At the ML-r2SCAN meta-GGA level, orthorhombic HfIrSi (Pnma) shows a density of states at the Fermi level with spin-orbit coupling of 0.513 per eV per atom.